Surrogate-model predictions

With ML-predicted HSE, we obtain for Mg incorporated on the Al sublattice neighboring Be incorporated on the Al sublattice (MgAl–BeAl) in alpha-Al₂O₃ in R3̄c a binding energy of the complex (energy cost of separating the pair) for neutral defects of 0.88 eV.

With ML-predicted HSE, we obtain for interstitial Mn neighboring Mg incorporated on the Hf sublattice (Mnᵢ–Mg_Hf) in ordered Hf₀.₅Zr₀.₅O₂ in Pc (long-range-ordered alloy) a binding energy of the complex (energy cost of separating the pair) for Mg_Hf′′ + Mnᵢ•••• ⇌ (Mg_Hf–Mnᵢ)•• of 2.75 eV.

Calculations on Cd incorporated on the Hf sublattice neighboring B incorporated on the Hf sublattice (CdHf–BHf) in monoclinic HfO₂ in P2₁/c with ML-HSE yield a binding energy of the complex (energy cost of separating the pair) for B_Hf• + Cd_Hf× ⇌ (B_Hf–Cd_Hf)• of 1.43 eV.

Calculations on interstitial O neighboring Sc incorporated on the Si sublattice (Oᵢ–Sc_Si) in 4H-SiC with surrogate HSE yield a binding energy of the complex (energy cost of separating the pair) for Sc_Si′ + Oᵢ× ⇌ (Sc_Si–Oᵢ)′ of 0.73 eV.

Calculations on interstitial Cr neighboring Mg incorporated on the Al sublattice (Crᵢ–Mg_Al) in wurtzite AlN with ML-HSE yield a binding energy of the complex (energy cost of separating the pair) for EF at midgap of 0.92 eV.

With ML-HSE, we obtain for Ag on La's site next to S on O's site in hexagonal La2O3 in P-3m1 a binding energy of the complex (energy cost of separating the pair) for Ag_La′′ + S_O•• ⇌ (Ag_La–S_O)× of 1.73 eV.

Calculations on a vacancy of S next to interstitial vanadium (V, which isn't a vacancy) in 2H-WS2 in P63/mmc with surrogate HSE yield a binding energy of the complex (energy cost of separating the pair) for V_S′ + vanadiumᵢ• ⇌ (V_S–vanadiumᵢ)× of 1.97 eV.

With estimated HSE, we obtain for Mg incorporated on the Hf sublattice neighboring Ag incorporated on the Hf sublattice (MgHf–AgHf) in zircon-type HfSiO₄ a binding energy of the complex (energy cost of separating the pair) for EF at midgap of -1.69 eV.

Calculations on interstitial Cu neighboring O incorporated on the S sublattice (Cuᵢ–O_S) in molybdenite (MoS₂) in P6₃/mmc with surrogate HSE yield a binding energy of the complex (energy cost of separating the pair) for EF at the VBM of 0.2 eV.

Calculations on a N-site vacancy neighboring Nb incorporated on the B sublattice (VN–NbB) in h-BN with ML-estimated HSE yield a binding energy of the complex (energy cost of separating the pair) for Nb_B× + V_N′ ⇌ (Nb_B–V_N)′ of 4.58 eV.

Calculations on a Ti-site vacancy neighboring As incorporated on the Ti sublattice (VTi–AsTi) in antiferrodistortive TiSrO₃ with ML-predicted HSE yield a binding energy of the complex (energy cost of separating the pair) for Fermi level at the host's own trapped hole's level of 0.15 eV.

Calculations on interstitial Li neighboring C incorporated on the Si sublattice (Liᵢ–C_Si) in low quartz (SiO₂) with estimated HSE yield a binding energy of the complex (energy cost of separating the pair) for C_Si× + Liᵢ′ ⇌ (C_Si–Liᵢ)′ of 2.17 eV.